Estimated by a model fitted to DFT

## hexagonal ThNi2 (10-11)/cubic SrS (100) junction
ML-predicted r2SCAN+rVV10 results
remark: this method failed a lab check: work of separation
interfacial work of separation: 0.86 J m-2

## tetragonal TiAl3 (001)/tetragonal ZnAl2Se4 (001) junction
ML-predicted r2SCAN+rVV10 results
remark: this method failed a lab check: work of separation
interfacial work of separation: 1.79 J m-2